Ba₄Al₁₁Cu₆Ag₃ (space group No. 63) was studied in ML-r2SCAN (remark: without LO-TO splitting), where its maximum zone-center phonon frequency (no LO-TO splitting) equals 345 cm-1.